# Learned estimates of DFT results for known or invented materials (not simulated directly)

Formula & Space group & Theory & Cohesive energy with SOC [eV/atom] \\
\hline
Hf2MnP & P2_1/m & ML-DFT-r2SCAN & 5.47 \\